Predictions of a model fitted to DFT for real and hypothetical materials:

Formula	Symmetry	System	Theory	Remark	Result
P63/mmc Nb2GaC(0001) on Cmcm SnSe(010)	-	-	ML-r2SCAN+rVV10 with HSE06 band edges	this method failed a lab check	Schottky barrier height for electrons -0.05 eV
cubic CoHfIrMg	F-43m	-	ML-DFT-r2SCAN	-	formation energy from the elements -0.55 eV atom⁻¹
amorphous Sb5Ga52Te43	-	-	ML-r2SCAN+rVV10	a learned potential made the glass	formation energy -0.20 eV atom⁻¹
Ga(010)/ML PdS2	-	-	ML-r2SCAN+rVV10	-	unrelaxed separation energy per unit area 1.29 J/m^2
monoclinic K10Se15Sn4Sr6	P2_1/c	-	ML-r2SCAN, quasi-harmonic to first order	-	mean linear thermal expansion coefficient at 300 K from r2SCAN 20.6 ppm/°C
tetragonal NaNbNd2O6	P42_12	-	ML-DFT-r2SCAN	-	hole mass 6.9 m_0
amorphous Si52Y26Sc17Al5 oxide	-	-	ML-DFT-r2SCAN	a learned potential made the glass	formation energy -3.29 eV atom⁻¹
melt-quenched amorphous tin-selenium (19 at.% Sn and 81 at.% Se)	-	-	ML-DFT-r2SCAN	a learned potential made the glass	total dielectric constant (electronic + ionic) 11.0
Al	P63/mmc	dilute Nb solute	ML-DFT-r2SCAN	-	dissolution energy from the elemental solute -1.04 eV
rock salt-type VC(001)/Nb(110) interface	-	-	ML-r2SCAN+rVV10	this method failed a lab check	interface separation energy 4.04 J/m^2
ZnGaSnAs3	P2221	-	ML-r2SCAN+rVV10	-	electron effective mass m* 0.054 m_0
fluorite-type NiSi2(110)/Pt(111) interface	-	-	ML-r2SCAN+rVV10	this method failed a lab check	interface separation energy 4.20 J/m^2
Si-terminated W5Si3-type W5Si3(110)/Na(110) interface	-	-	ML-r2SCAN+rVV10	this method failed a lab check	interface separation energy 1.39 J/m^2
Fd-3m TiW(110) [bcc (110)] on Fm-3m ScN(100)	-	-	ML-r2SCAN+rVV10	this method failed a lab check	work of separation per unit area 2.51 J/m^2
rhombohedral O2RbTl	R-3m	Hf_Tl center	ML-DD-RSH-CAM	further charges may be stable	(0/+) charge transition level above the VBM 2.87 eV
A15 W	-	Ga as a dilute alloying solute	ML-DFT-r2SCAN	-	dissolution energy from the elemental solute 0.50 eV
β-Al1.5In0.5O3/β-AlIn0.25Ga0.75O3 on β-Al0.25In0.25Ga1.5O3(010)	-	-	an ML model of a dielectric-dependent hybrid+SOC	this method failed a lab check	valence band lineup (β-Al1.5In0.5O3 measured from β-AlIn0.25Ga0.75O3) -0.17 eV
monoclinic AlGeO10Ru2Sr2	Pc	-	ML-r2SCAN+U	-	hole mass 7.7 m_0
monoclinic C17H16Br2N2	P2_1	-	ML-r2SCAN+rVV10	-	hole mass 8.0 m_0
P63/mmc Lu(10-10) on R-3m MgCN2(01-12)	-	-	ML-r2SCAN+rVV10 with HSE06 band edges	this method failed a lab check	Schottky barrier height for electrons 1.43 eV
monoclinic La2O5V	C2	-	ML-r2SCAN+U	-	B0 108 GPa
KMn2Cr3Sb8	C2/m	-	ML-r2SCAN+rVV10	-	plasma frequency 2.50 eV
orthorhombic Ca2GeZn3	Fmmm	-	ML-DFT-r2SCAN	-	formation energy from the elements -0.44 eV atom⁻¹
RhTe2/ML HfS2	-	-	ML-r2SCAN+rVV10	-	unrelaxed separation energy per unit area 0.26 J/m^2
triclinic As40MnSi29	P1	-	ML-DFT-r2SCAN	-	modulus of elasticity in shear 36.7 GPa
Rh(001) on Li2SiO3(100) (lithium metasilicate structure)	-	-	ML-r2SCAN+rVV10	this method failed a lab check	interface separation energy 0.76 J/m^2
β-AlIn0.25Ga0.75O3/β-Al1.5Ga0.5O3 on β-Al0.25Ga1.75O3(001)	-	-	an ML model of a dielectric-dependent hybrid+SOC	this method failed a lab check	valence band lineup (β-AlIn0.25Ga0.75O3 measured from β-Al1.5Ga0.5O3) 0.17 eV
CHf2Se MAX phase (10-10) surface	-	-	ML-DFT-PBEsol	-	vacuum work function 3.56 eV
4H SiC(11-20)/Ag4SiO4(111) heterointerface	-	-	ML-r2SCAN+rVV10 with HSE06 band edges	-	valence band lineup (SiC measured from Ag4SiO4) 0.38 eV
orthorhombic GePd (111) surface	Pnma	-	ML-DFT-PBEsol	-	vacuum work function 4.72 eV
HfP2O7	Pa-3	-	ML-DFT-r2SCAN	-	hole mass 6.5 m_0
amorphous Sb28Se64Te8	-	-	ML-r2SCAN+rVV10	a learned potential made the glass	Young's modulus of elasticity 19.2 GPa